ML estimates for known or invented materials.

Compound  Space group  Theory  Estimated band-gap energy [eV]
ZrSc7Ge12  P-62m  ML-r2SCAN+rVV10  0.0
LaNaBi  I4/mmm  ML-r2SCAN+rVV10  0.0
orthorhombic SrNiZn$_3$ intermetallic  #63  ML-DFT (r2SCAN)  0.0
tetragonal Al$_2$In$_3$Pd$_6$Pt$_2$Zr$_3$  #123  ML-DFT (r2SCAN)  0.0
In4Ta4TcS10 (indium tantalum technetium sulfide)  Amm2, #38  ML-rev-vdW-DF2  0.0
monoclinic As$_7$Cu$_{23}$S$_{32}$ThZn  #8  ML-DFT (r2SCAN)  0.0
Li4Hf3MgGeIr  I-4c2  ML-DFT (r2SCAN)  0.0
monoclinic ClK$_4$NpO$_{10}$Se$_2$  #13  ML-DFT (r2SCAN)  1.7
Y3Mn2Si3  P63/mcm  ML-DFT (r2SCAN)  0.0
triclinic lithium molybdenum telluride Li$_2$MoTe$_3$  #2  ML-DFT (r2SCAN)  0.1
rhombohedral Al$_5$Fe$_2$GeSi$_2$  #160  ML-DFT (r2SCAN)  0.0
Na4YMnPSe2  P3  ML-DFT (r2SCAN)  0.6
tetragonal La$_{13}$Zn$_{13}$Ni$_2$Ru$_2$ intermetallic  #123  ML-DFT (r2SCAN)  0.0
orthorhombic Y$_2$RhIrGa$_4$ intermetallic  #38  ML-DFT (r2SCAN)  0.0
orthorhombic Al$_4$AsGe$_2$K$_2$Sb  #33  ML-r2SCAN+rVV10  0.7
monoclinic rubidium cerium bromide RbCe$_2$Br$_8$  #12  ML-r2SCAN+rVV10  0.0
orthorhombic YMg$_5$Pd$_2$ intermetallic  #71  ML-DFT (r2SCAN)  0.0
monoclinic BrH$_4$C$_2$HS$_4$  #14  ML-r2SCAN+rVV10  2.5
tetragonal mercury protactinium chloride Hg$_2$PaCl$_5$  #139  ML-r2SCAN+rVV10  0.0
trigonal CI$_3$RuY$_5$  #156  ML-DFT (r2SCAN)  0.0
tetragonal BiOSe$_2$Te  #129  ML-DFT (r2SCAN)  0.0
hexagonal potassium tantalum niobium telluride K$_2$TaNbTe$_4$  #187  ML-r2SCAN+rVV10  0.6
Fr5BrCl4  I4/m  ML-r2SCAN+rVV10  4.7
orthorhombic As$_3$InSiZn  #23  ML-r2SCAN+rVV10  1.0